compound; space group; method; vibrational Helmholtz energy A_vib at 600 K [meV atom⁻¹]
CuCa2TeO6; I4/mmm, tetragonal; ML-r²SCAN; -56